Estimated by a model fitted to DFT

Q: What does ML-estimated r2SCAN meta-GGA give for vanadium hopping between interstitial positions in monoclinic hafnium oxide (2+ charge state)?
A: The migration barrier is 2.87 eV.

Q: What does estimated HSE06 give for barium migration by the interstitial mechanism in ZrSiO4 (I41/amd) (zircon-type, charge +2)?
A: The kinetic barrier to long-range diffusion is 0.67 eV.

Task: estimate the estimated HSE06 result for Ge interstitial carrying total charge +2 in zinc-blende ZnTe.
Answer: hopping barrier for long-range diffusion 0.96 eV

Task: estimate the ML-estimated r2SCAN result for substitutional Zn on the Si sublattice diffusing with a Si vacancy in charge state -1 in SiC (P63mc) (4H).
Answer: activation energy for migration 3.73 eV

Task: estimate the ML-r2SCAN result for Ge migration by the interstitial mechanism in Al2O3 (R-3c) (corundum, charge +2).
Answer: kinetic barrier to long-range diffusion 2.39 eV

Q: What does surrogate r2SCAN give for interstitial Ni atoms, q = +2 in InGaAs2 (P-4m2) (ordered zinc-blende)?
A: The diffusion barrier is 0.54 eV.

Task: estimate the surrogate r2SCAN result for C migration by the interstitial mechanism in GeO2 (P3121) (α-quartz, charge 0).
Answer: hopping barrier for long-range diffusion 2.17 eV

Task: estimate the estimated r2SCAN result for the interstitial As atom with charge +5 in Y2O3 (Ia-3) (bixbyite).
Answer: migration energy 2.15 eV

Task: estimate the estimated r2SCAN result for Pd migration by the interstitial mechanism in Cu2O (Pn-3m) (cuprite, charge +1).
Answer: migration barrier 0.59 eV

Task: estimate the ML-estimated r2SCAN result for Si-site Mg with an adjacent Si vacancy in NiSi (orthorhombic).
Answer: migration barrier 1.96 eV

Task: estimate the ML-estimated HSE06 result for interstitially diffusing Zn with charge +2 in β-Si3N4.
Answer: kinetic barrier to long-range diffusion 0.07 eV

Task: estimate the ML-estimated HSE06 result for Au migration by the interstitial mechanism in YOF (R-3m) (rhombohedral, charge +1).
Answer: migration barrier 1.27 eV

Task: estimate the ML-predicted r2SCAN result for Ge interstitial, q = +4 in CaF2 (fluorite-type).
Answer: energy barrier for diffusion (excluding formation) 2.45 eV

Task: estimate the estimated HSE06 result for Sr_In–V_In pair carrying total charge -4 in zinc-blende InP.
Answer: activation energy for migration 2.09 eV

Task: estimate the ML-predicted r2SCAN result for N_int with charge +3 in ZnO (wurtzite).
Answer: activation energy for migration 1.37 eV

Task: estimate the surrogate HSE06 result for F substituting O and migrating via a O vacancy [+3] in anatase TiO2.
Answer: kinetic barrier to long-range diffusion 1.31 eV